Machine-learning estimates, not calculations

According to estimated HSE06, the nearest-neighbour pair of one Fe atom in place of a host Al atom and P substituting for Al in α-Al2O3 has a binding energy of the -4 complex of 0.11 eV.

According to ML-HSE06, an O atom occupying a Zr site paired with Sr on the Zr site in monoclinic ZrO2 has a reaction energy gain for O_Zr(0) + Sr_Zr(0) → O_Zr–Sr_Zr(0) of 1.97 eV.

At the ML-estimated HSE06 level, a complex of a C_In substitution and a Sb atom occupying a Ga site in CuAu-I ordered InGaAs2 (P-4m2) (an ordered alloy) shows a fixed-charge binding energy for C_In(+1) + Sb_Ga(+2) + e⁻ → C_In–Sb_Ga(+2) of -0.03 eV.

According to ML-estimated HSE06, the nearest-neighbour configuration of Ti substituting for Mg and one Cd atom in place of a host Mg atom in B1 MgO has a binding energy associated with Cd_Mg(0) + Ti_Mg(+2) → Cd_Mg–Ti_Mg(+2) of 0.14 eV.

At the estimated HSE06 level, one Sr atom in place of a host Sn atom immediately neighbouring one Mg atom in place of a host Sn atom in litharge-type SnO shows an equilibrium binding energy at the valence band's top of 0.14 eV.

At the ML-estimated HSE06 level, P occupying one Si site directly beside the Zr_Si substitutional defect in diamond cubic Si shows a binding energy (positive if they attract) (between neutral defects) of 0.39 eV.

According to surrogate HSE06, the Sc_Hf-V_Hf complex in HfZrO4 (Pc) (an ordered alloy) has a binding energy for all-neutral constituents of 0.74 eV.

At the ML-estimated HSE06 level, a complex of an Y_Ga substitution and a H interstitial in wurtzite GaN (P63mc) shows a stabilization energy of the pair in Y_Ga(0) + H_i(-1) → Y_Ga–H_i(-1) of 0.55 eV.